Learned estimates of DFT results for possibly hypothetical materials:

Ag2AuAsTe4 (P2/m)
functional: ML-r2SCAN+rVV10
E_f: 0.00 eV atom⁻¹

Pb2TiO4 (I41/acd), Pb(i) migration, ion charge: 2, path: the easiest
functional: ML-HSE06 on a learned potential's paths
migration energy: 0.20 eV

Pd5ZnSe2(100) surface (I4/mmm)
functional: ML-r2SCAN+rVV10
vacuum work function: 4.92 eV

Cmcm NiB(010) on R-3m RbTbS2(10-14)
functional: ML-r2SCAN+rVV10 with HSE06 band edges
remark: this method failed a lab check; 4f levels left out
n-type SBH: 1.33 eV

MgNiTa4O12 (C2)
functional: ML-r2SCAN+U and HSE06
high-frequency dielectric constant: 4.49

a-Al22.7Hf18.6O34.1N24.7
functional: ML-r2SCAN+rVV10
remark: a learned potential made the glass
ΔEf: -2.58 eV atom⁻¹

two-layer Nb2PtS6
functional: ML-r2SCAN+rVV10
remark: this method failed a lab check
interfacial work of separation: 0.352 J/m^2

junction between In0.875Al0.0625Ga0.0625P and In0.3125Al0.5625Ga0.125As0.4375Sb0.5625, (001) orientation, at the in-plane lattice constant of InP
functional: ML-HSE06 + SOC
remark: this method failed a lab check
ΔEc (In0.3125Al0.5625Ga0.125As0.4375Sb0.5625 relative to In0.875Al0.0625Ga0.0625P): 0.55 eV

YTa2O5N (Pc)
functional: ML-r²SCAN
hole effective mass mh*: 3.9 m_0

Al0.0625Ga0.9375As0.1875Sb0.8125/Al0.5625Ga0.4375Sb on InP(110)
functional: ML-HSE06 + SOC
remark: this method failed a lab check
ΔEc (Al0.5625Ga0.4375Sb relative to Al0.0625Ga0.9375As0.1875Sb0.8125): 0.00 eV

Pd3In8Ga(211) surface (Pm-3m)
functional: ML-r²SCAN
surface energy: 0.81 J/m^2

Hf6Mo4Pd5Au9(321) surface (I4/m)
functional: ML-RPBE
H adsorption energy (RPBE): -0.48 eV

SrHg3Ti4O12(11-1) surface (C2/m)
functional: ML-r²SCAN
ionisation energy: 6.43 eV

LiAg2US4 (P2/m)
functional: ML-r2SCAN+rVV10
E_f: -1.00 eV atom⁻¹

Hf6H9KO8 (P21)
functional: ML-r2SCAN+rVV10
electron band mass: 2.11 m_0

amorphous CaSiO3/4H-SiC gate stack
functional: ML-r2SCAN with hybrid band edges
remark: a learned potential made the glass; this method failed a lab check
conduction band discontinuity (barrier for electrons): 1.48 eV

junction between InAs and Ga0.125Al0.875Sb, (001) orientation, at the in-plane lattice constant of AlAs
functional: ML-HSE06 + SOC
remark: this method failed a lab check
ΔEv (InAs relative to Al0.875Ga0.125Sb): -0.43 eV

junction between Ge0.625Si0.375 and Al0.9375Ga0.0625As0.3125P0.6875, (110) orientation, at the in-plane lattice constant of GaAs
functional: ML-HSE06 + SOC
remark: this method failed a lab check
ΔEc (Al0.9375Ga0.0625As0.3125P0.6875 relative to Si0.375Ge0.625): -0.08 eV

GdSn22SbO48 (Cmm2)
functional: ML-r²SCAN
electron band mass: 0.261 m_0

amorphous Al36C34Ti20Si10 oxynitride with 29% N
functional: ML-r²SCAN
remark: a learned potential made the glass
static relative permittivity: 10.8

La5Co2Ga (I4/mcm)
functional: ML-r²SCAN
Drude plasma frequency: 2.14 eV

MgHf2Pd9 (R-3m), (0001) surface
functional: ML-r²SCAN
vacuum work function: 4.49 eV

Ni2BC2(001) surface (I4/mmm)
functional: ML-r²SCAN
vacuum work function: 5.14 eV

VNi3/GaN(0001) Schottky junction
functional: ML-r²SCAN
interfacial energy: 1.99 J/m^2

Ir2TiNi3 (Pmmn)
functional: ML-r²SCAN
Drude plasma frequency: 3.49 eV

Sr11Sb4Te5 (Cc), (110) surface
functional: ML-r2SCAN+rVV10
surface energy: 0.70 J/m^2

Ge3P4 (P31c), Ga(Ge) defect
functional: ML-HSE06
remark: further charges may be stable
(0/−1) defect level above the top of the valence band: 0.07 eV

BaLa2PtO5 (P4/mbm), F(O) defect
functional: ML-r2SCAN with HSE06 band edges
remark: further charges may be stable
(+1/0) defect level above the top of the valence band: 2.88 eV

amorphous tin aluminum zinc gallium oxide (Sn0.36Al0.26Zn0.24Ga0.14O1.56)
functional: ML-r²SCAN
remark: a learned potential made the glass
static relative permittivity: 12.6

Fe9Si (R-3m), neutral V(Si) defect, Si-rich
functional: ML-r²SCAN
E_form: 2.73 eV

amorphous Sr64Ge23N13 oxide
functional: ML-r2SCAN+rVV10
remark: a learned potential made the glass
ΔEf: -2.72 eV atom⁻¹

FeZn13/N-terminated diamond(001) Schottky junction
functional: ML-r2SCAN with HSE06 band edges
remark: this method failed a lab check
n-type SBH: 3.34 eV